Surrogate-model predictions for materials that may not exist (not simulated directly)

We ran ML-r²SCAN on Sr2Zn4GaSi3 [P-4m2] and found that its interband part of Im ε(ω) at a photon energy of 2 eV is 16.0.
When USiS [I4/mmm] is calculated with ML-r²SCAN, the interband part of Im ε(ω) at a photon energy of 2 eV is 11.9.
We ran ML-r²SCAN on Ni22Co13In5Nb [#10] and found that its interband part of Im ε(ω) at a photon energy of 2 eV is 23.0.
We ran ML-r²SCAN on Rh8Os [#139] and found that its interband part of Im ε(ω) at a photon energy of 2 eV is 36.3.
When Ag2RuSc2 [#65] is calculated with ML-r²SCAN, the interband part of Im ε(ω) at a photon energy of 2 eV is 17.5.
When Sn3Fe2Sr2 [#12] is calculated with ML-r²SCAN, the interband part of Im ε(ω) at a photon energy of 2 eV is 16.7.
When Ti2NbBeN [P4/mmm] is calculated with ML-r²SCAN, the interband part of Im ε(ω) at a photon energy of 2 eV is 22.2.
We ran ML-r²SCAN on Ru4LaAs12 [#204] and found that its interband part of Im ε(ω) at a photon energy of 2 eV is 13.9.
When Al8Ca3 [#71] is calculated with ML-r²SCAN, the interband part of Im ε(ω) at a photon energy of 2 eV is 26.0.
We ran ML-r²SCAN on Ni6PdIr [#25] and found that its interband part of Im ε(ω) at a photon energy of 2 eV is 25.0.
When LaPd2InSb [P4/nmm] is calculated with ML-r²SCAN, the interband part of Im ε(ω) at a photon energy of 2 eV is 11.5.
When GaMo [#63] is calculated with ML-r²SCAN, the interband part of Im ε(ω) at a photon energy of 2 eV is 20.4.
We ran ML-r²SCAN on Ba2Au3Al4Mg [P-4m2] and found that its interband part of Im ε(ω) at a photon energy of 2 eV is 14.8.
When Ir3Ti2Ca [#112] is calculated with ML-r²SCAN, the interband part of Im ε(ω) at a photon energy of 2 eV is 21.4.
When AuZn2CuSc4 [#166] is calculated with ML-r²SCAN, the interband part of Im ε(ω) at a photon energy of 2 eV is 11.1.
When Sn6Ir4Ni [#121] is calculated with ML-r²SCAN, the interband part of Im ε(ω) at a photon energy of 2 eV is 15.0.
We ran ML-r²SCAN on Pt7CaSi2 [#139] and found that its interband part of Im ε(ω) at a photon energy of 2 eV is 23.0.
We ran ML-r²SCAN on AgPtAuSb [#216] and found that its interband part of Im ε(ω) at a photon energy of 2 eV is 25.2.
We ran ML-r²SCAN on GaPd6Ca12 [#204] and found that its interband part of Im ε(ω) at a photon energy of 2 eV is 11.2.
We ran ML-r²SCAN on TiGdB4 [#191] and found that its interband part of Im ε(ω) at a photon energy of 2 eV is 16.0.
We ran ML-r²SCAN on Nb3V4Ir2 [P-3m1] and found that its interband part of Im ε(ω) at a photon energy of 2 eV is 35.4.
We ran ML-r²SCAN on Cr [Cm] and found that its interband part of Im ε(ω) at a photon energy of 2 eV is 27.1.
We ran ML-r²SCAN on Sc10Ge6BC [#193] and found that its interband part of Im ε(ω) at a photon energy of 2 eV is 16.6.
We ran ML-r²SCAN on Co2CdGe2 [#139] and found that its interband part of Im ε(ω) at a photon energy of 2 eV is 15.7.
We ran ML-r²SCAN on Zr15MgSi16 [#8] and found that its interband part of Im ε(ω) at a photon energy of 2 eV is 19.4.
When Ca2IAl3 [#194] is calculated with ML-r²SCAN, the interband part of Im ε(ω) at a photon energy of 2 eV is 19.3.
We ran ML-r²SCAN on Pd7Sb [#12] and found that its interband part of Im ε(ω) at a photon energy of 2 eV is 18.8.
When Ag2NiCuTlLa6Li3 [#15] is calculated with ML-r²SCAN, the interband part of Im ε(ω) at a photon energy of 2 eV is 15.6.
We ran ML-r²SCAN on Y6BO2As2 [#12] and found that its interband part of Im ε(ω) at a photon energy of 2 eV is 7.9.
We ran ML-r²SCAN on YRh3 [Pm-3m] and found that its interband part of Im ε(ω) at a photon energy of 2 eV is 16.9.
When MnLaB4 [#55] is calculated with ML-r²SCAN, the interband part of Im ε(ω) at a photon energy of 2 eV is 15.8.
When GaCdPt5 [#123] is calculated with ML-r²SCAN, the interband part of Im ε(ω) at a photon energy of 2 eV is 22.0.